Estimates from a network trained on simulations (not simulated directly)

## Si$_{3}$Te$_{5}$Se(001) surface (P2$_{1}$/c, monoclinic)
ML-r2SCAN results
ionization potential (IP): 5.37 eV

## Li8OBr3Cl3 (R-3m), (10-11) surface
ML-r2SCAN results
ionization potential (IP): 6.02 eV

## BaMgVF6 (P-31c), (10-10) surface
ML-r2SCAN+U+rVV10 results
ionization potential (IP): 3.55 eV

## Fe$_{2}$Ra$_{3}$O$_{6}$(001) surface (Pm, monoclinic)
ML-r2SCAN+rVV10 results
ionization potential (IP): 3.14 eV

## strontium thiocyanate(100) surface (C2/c, monoclinic)
ML-r2SCAN results
ionization potential (IP): 6.85 eV

## gadolinium stannate(010) surface (Ima2, orthorhombic)
ML-r2SCAN results
ionization potential (IP): 5.97 eV

## silver pyrosulfate(010) surface (C2/c, monoclinic)
ML-r2SCAN+rVV10 results
ionization potential (IP): 7.15 eV

## TlGaSiO4 (P31c), (10-10) surface
ML-r2SCAN results
ionization potential (IP): 6.26 eV

## Al$_{2}$MgGeN$_{4}$(102) surface (I-42m, tetragonal)
ML-r2SCAN results
ionization potential (IP): 5.18 eV

## LiVRuGe (F-43m), (100) surface
ML-r2SCAN+rVV10 results
ionization potential (IP): 3.39 eV

## cubic zinc telluride(211) surface
ML-r2SCAN+rVV10 results
ionization potential (IP): 5.31 eV

## Sr$_{2}$NaBr$_{5}$(010) surface (Imm2, orthorhombic)
ML-r2SCAN+rVV10 results
ionization potential (IP): 7.02 eV

## Ca$_{5}$O$_{6}$(001) surface (C2/m, monoclinic)
ML-r2SCAN results
ionization potential (IP): 4.19 eV

## ordered Cs$_{2}$Se$_{0.5}$S$_{0.5}$(101) surface (P4/mmm, tetragonal)
ML-r2SCAN results
ionization potential (IP): 2.68 eV

## InO$_{4}$N(100) surface (I-4, tetragonal)
ML-r2SCAN+rVV10 results
ionization potential (IP): 8.24 eV

## CeNa$_{4}$O$_{4}$(100) surface (C2/m, monoclinic)
ML-r2SCAN results
ionization potential (IP): 3.27 eV